Machine-learned estimates follow: all values approximate what the named method would give, and none is a calculation or measurement. Some random noise has been added.

Estimated dopant segregation energy (positive if the dopant prefers the semiconductor interior to every interface site) for substitutional Sb where YPb₂ (relaxed from COD 1523371) meets SiGe (110) (remark: an idealized interface) (ML-r2SCAN): -1.4 eV.
For the defect binding energy (pair and separate parts all uncharged, positive means bound) of the Na adatom adjacent to the Se-on-S substitution in monolayer WS₂, ML-HSE06 yields 0.7 eV.
Here the binding energy Eb for neutral pair from neutral constituents (> 0 is attractive) for Si_Se–Ta_i in zincblende zinc monoselenide is given by ML-HSE06 as 4.2 eV.
Q: What is the ML-HSE06 total binding energy for a dopant-vacancy complex of composition AsGaV in Ge (germanium) (remark: all defects neutral)? A: 2.05 eV.
The predicted interface segregation energy (referenced to the dopant inside the semiconductor, negative if the best interface site attracts it) for Sn on a host lattice site at the interface that Ge (111) forms with CoSi₂ (remark: an idealized interface), using ML-r2SCAN, is about -0.3 eV.
Within the ML-HSE06 approximation, the incremental interstitial binding energy for a single Ga3V defect in diamond cubic Si (No. 227) with a single Zn interstitial attached (remark: all defects neutral) takes the value 3.0 eV.
